Estimates, from a fitted model

# ML-estimated enthalpy of formation from the elements [eV/atom]; ML-estimated α_L [10⁻⁶/K]; ML-estimated highest phonon frequency [wavenumbers]; ML-estimated Debye temperature Θ_D [kelvin]; ML-estimated bulk modulus [GPa]
Ba3N2 = -0.67, 16.0, 439, 160, 36.7
RbBiAuF7 = -2.0, 26.6, 612, 170, 25.1
LiYb4F13 = -4.1, 15.0, 586, 350, 81
HfTa2Mn4Al2 = -0.32, 10.7, 373, 380, 152
Mg41Ir8 = -0.20, 17.5, 339, 330, 64
Rb2Te9In16S16 = -0.70, 11.2, 343, 170, 22.5
Mo2C2S3I4 = -0.19, 17.0, 1211, 170, 23.9
cubic Rb2NaSmBr6 [Fm-3m] = -2.1, 34.7, 193, 140, 15.5
Sr4AlCoO8 = -2.8, 12.4, 694, 440, 122
Te0.06PbSe0.94 = -0.49, 19.5, 45.9, 170, 51
Ag2FeGeS4 = -0.42, 6.3, 381, 240, 62
Co2Sn5 = -0.11, 14.3, 239, 300, 105
Nd6MoO12 = -3.4, 9.6, 728, 390, 134
Rb3CeF6 = -3.5, 23.4, 386, 220, 29.9
ScSeF = -2.9, 11.2, 402, 340, 65
monoclinic Cs2O7W2 [P21/c] = -2.3, 19.8, 965, 220, 39.1